Estimated by a model fitted to DFT

When the Sr(001)/BaWO$_4$(001) interface is calculated with ML-estimated r2SCAN+rVV10 (remark: this method failed a lab check: a work of adhesion's change between two substrates), the work of separation is 0.79 J/m².
We ran ML-estimated r2SCAN+rVV10 on tetragonal Ni$_3$P(110)/cubic PbS(100) (remark: this method failed a lab check: work of separation) and found that its work of separation is 1.31 J/m².
When cubic Lu$_2$Ti$_2$O$_7$(110)/rhombohedral LaSb$_5$O$_{12}$(10$\bar{1}$4) is calculated with ML-estimated r2SCAN+rVV10, the work of separation is 1.12 J/m².
We ran ML-estimated r2SCAN+rVV10 on γ-Ni(100)/cubic Laves phase LuIr$_2$(110) and found that its work of separation is 4.05 J/m².
When the Fe(110)/V-terminated VB$_2$(0001) interface is calculated with ML-estimated r2SCAN+rVV10 (remark: this method has passed no lab check, and failed one on pairs that react), the work of separation is 5.61 J/m².
When B3 AlSb(100)/orthorhombic PtGeSe(010) is calculated with ML-estimated r2SCAN+rVV10, the work of separation is 1.25 J/m².
We ran ML-estimated r2SCAN+rVV10 on I4/mcm Hf2Si(001) on Fm-3m Ni(100) and found that its work of separation is 4.74 J/m².
When rhombohedral PdCoO$_2$(01$\bar{1}$2)/orthorhombic SrSn(001) is calculated with ML-estimated r2SCAN+rVV10, the work of separation is 1.5 J/m².